Learned estimates of DFT results (not calculations).

With ML-r²SCAN+rVV10, we obtain for As1 Hg2 Sb3 Sn2 (C2, #5) (remark: without LO-TO splitting) an ω_max(Γ) of 212 1/cm. Calculations on the LaGaₓSc₁₋ₓO₃ (x = 0.75)/LaAlₓGa₁₋ₓO₃ (x = 0.5) interface on LaGaO₃(001) with an ML model of a dielectric-dependent hybrid + SOC (remark: this method failed a lab check) yield a CBO (LaAl₀.₅Ga₀.₅O₃ relative to LaGa₀.₇₅Sc₀.₂₅O₃) of -0.74 eV. Calculations on the KTaO₃/NaTaO₃ interface on LaScO₃(001) with an ML model of a dielectric-dependent hybrid + SOC (remark: this method failed a lab check) yield a CBO (NaTaO₃ relative to KTaO₃) of 0.27 eV. Calculations on the (110) surface of Al6 Mn1 Si5 (C2/m, #12) with ML-DFT-r2SCAN yield an E_vac − EF of 4.37 eV. With ML-DFT-r2SCAN, we obtain for amorphous Sb₅₅Se₄₅ (remark: a learned potential made the glass) a low-frequency dielectric constant of 34.4. With ML-r²SCAN+rVV10 with HSE06 band edges, we obtain for Nb₅Te₄ (100) on PbTi₃O₇ (001) (remark: this method failed a lab check) an n-type Schottky barrier height of 0.53 eV. Calculations on Os5 Si4 Sr2 (Fmmm, #69) with ML-DFT-r2SCAN yield a predicted bandgap of 0.00 eV. Calculations on the NbIrSe₄ bilayer with ML-r²SCAN+rVV10 (remark: this method failed a lab check) yield a work of adhesion (Wad) of 0.352 J m⁻².